Bi(0001) on Na2O(111) (antifluorite structure); ML-r²SCAN+rVV10 with HSE06 band edges; electron barrier: 2.54 eV
Sb(0001) on ThO2(110) (fluorite structure); ML-r²SCAN+rVV10 with HSE06 band edges; electron barrier: 4.56 eV
Ni(111) on an ilmenite-structured MgTiO3(0001) substrate; ML-r²SCAN+rVV10 with HSE06 band edges; electron barrier: 2.14 eV
W(110) on a fluorite-structured BaF2(110) substrate; ML-r²SCAN+rVV10 with HSE06 band edges; electron barrier: 2.89 eV